Surrogate-model predictions for possibly hypothetical materials (not calculations)

ML-r²SCAN+rVV10 with HSE06 band edges run on I4/mmm Pt2Si(100) on R-3m BaNiF6(11-20) (remark: this method failed a lab check) finished: electron barrier = 0.57 eV
ML-r²SCAN with HSE06 band edges run on Ag2ScInO4 [P-3m1], tin substitutional on indium (remark: further charges may be stable) finished: transition level above valence band (+1/0) = 2.11 eV
ML-DFT (r2SCAN) run on Ba2Sc4Al2Ga2Pd [P-43m] finished: energy of formation = -0.44 eV per atom
ML-r²SCAN+rVV10 run on F-43m ScPdSb(110) on P21/c LaTaO4(100) (remark: this method failed a lab check) finished: work of separation = 1.14 J/m²
ML-r²SCAN with HSE06 band edges run on CaSi2 in contact with Cd2SeTe(110) (remark: this method failed a lab check) finished: electron barrier = -0.35 eV
ML-RPBE run on Ge7Pt4Te [I4/mmm], (105)-oriented surface finished: adsorption energy of OH by RPBE = -0.13 eV
ML-DFT (r2SCAN) run on Ga4Sn2Te5S5 [I-4], temperature: 300 finished: mean lattice thermal conductivity with one isotope of each element at 300 K by the Boltzmann equation in r2SCAN = 2.37 W/(m K)
ML-r²SCAN+rVV10 run on Nb5Se4(100) [I4/m] on a Ta2AlC(0001) [P63/mmc] substrate (remark: this method failed a lab check) finished: work of separation = 2.29 J/m²